Values estimated by a neural network (not simulated directly)

a Ti3SiC2 contact to GaP (001) was studied in ML-DFT-r2SCAN, where its interfacial energy per unit area (γ_int) equals -0.90 J/m^2.